compound; functional; remark; energy of formation from the elements [eV/atom]
a-SiAlOxNy (Si:Al = 81:19, O:N = 81:19); ML-r²SCAN+rVV10; a learned potential made the glass; -2.56